Estimated by a model fitted to DFT

P63/mmc ScTe(10-10) on Fm-3m Li3Sb(111) by ML-predicted r2SCAN+rVV10 (remark: this method failed a lab check: work of separation) → separation work 0.32 J m⁻²
Ir(001) in contact with V2C(110) (ζ-Fe2N type) by ML-predicted r2SCAN+rVV10 (remark: this method has passed no lab check, and failed one on pairs that react) → ideal work of separation (W_sep) 5.81 J m⁻²